Surrogate-model predictions

{"formula": "Im-3m Nb(100) on Fm-3m Pd(110)", "xc": "estimated r2SCAN+rVV10", "work of separation [J/m²]": 4.93}
{"formula": "film of TaAs2 (20-1) on SrNiF6 (11-20)", "xc": "estimated r2SCAN+rVV10", "remark": "this method failed a lab check: work of separation", "work of separation [J/m²]": 1.31}
{"formula": "film of GdGaO3 (100) on K2O (110)", "xc": "estimated r2SCAN+rVV10", "work of separation [J/m²]": 1.45}
{"formula": "film of Sc2C (01-11) on HfSiO4 (101)", "xc": "estimated r2SCAN+rVV10", "remark": "this method failed a lab check: work of separation", "work of separation [J/m²]": 2.01}
{"formula": "Pm-3m VRh3(100) on I4/mmm K2UO4(001)", "xc": "estimated r2SCAN+rVV10", "remark": "this method failed a lab check: work of separation", "work of separation [J/m²]": 0.85}
{"formula": "film of Cu (110) on RuSb2 (110)", "xc": "estimated r2SCAN+rVV10", "remark": "this method failed a lab check: work of separation", "work of separation [J/m²]": 2.28}
{"formula": "I4/mcm KN3(112) on Ibam SiS2(010)", "xc": "estimated r2SCAN+rVV10", "work of separation [J/m²]": 0.21}
{"formula": "film of CsS (010) on RbLaSe2 (0001)", "xc": "estimated r2SCAN+rVV10", "work of separation [J/m²]": 0.17}
{"formula": "film of RbLaO2 (10-14) on cubic ZnS (100)", "xc": "estimated r2SCAN+rVV10", "work of separation [J/m²]": 1.03}
{"formula": "P-6m2 NbN(10-10) on P-3m1 BaMg2P2(10-11)", "xc": "estimated r2SCAN+rVV10", "remark": "this method failed a lab check: work of separation", "work of separation [J/m²]": 0.84}
{"formula": "film of Hf5Ge3 (10-10) on KZnF3 (110)", "xc": "estimated r2SCAN+rVV10", "remark": "this method failed a lab check: work of separation", "work of separation [J/m²]": 2.12}
{"formula": "film of B13C2 (0001) on K2Se (111)", "xc": "estimated r2SCAN+rVV10", "remark": "this method failed a lab check: work of separation", "work of separation [J/m²]": 0.98}
{"formula": "film of NbGe2 (0001) on hexagonal CdSe (0001)A", "xc": "estimated r2SCAN+rVV10", "remark": "this method failed a lab check: work of separation", "work of separation [J/m²]": 1.12}
{"formula": "P4/nmm BaZrN2(001) on Pnma BiCuS2(001)", "xc": "estimated r2SCAN+rVV10", "work of separation [J/m²]": 0.77}
{"formula": "film of Ti5Se4 (110) on MgCu2 (100)", "xc": "estimated r2SCAN+rVV10", "work of separation [J/m²]": 1.31}
{"formula": "film of ZrC (100) on NiO (100)", "xc": "estimated r2SCAN+rVV10", "remark": "this method failed a lab check: work of separation", "work of separation [J/m²]": 1.33}